Properties predicted by machine learning for materials that may not exist (not calculations)

When ZnW<sub>12</sub> (No. 139) is calculated with ML-r²SCAN, the lowest plasmon energy is 19.3 eV.